Calculated results with some random noise added

At the approximate HSE06 level, Ge_Zr-Ti_Zr in monoclinic zirconia shows an association energy (neutral pair from neutral constituents, energy cost of separating the pair) of -0.02 eV. According to approximate HSE06, F_O-Mg_In in bixbyite indium oxide (remark: the host may rearrange around Mg_In(+1)) has an association energy (Fermi level at the host's own trapped hole's level, energy cost of separating the pair) of 0.22 eV. At the approximate HSE06 level, B_C-C_i in 4H-silicon carbide in P63mc (remark: B_C–C_i(+1) has rearranged away from the named sites) shows an association energy (B_C^{-1} + C_i^{+2} -> (B_C-C_i)^{+1}, energy cost of separating the pair) of 3.48 eV. According to approximate HSE06, F_O-Ti_Hf in HZO in Pc (ordered alloy structure) has an association energy (F_O^{+1} + Ti_Hf^{0} -> (F_O-Ti_Hf)^{+1}, energy cost of separating the pair) of 0.17 eV.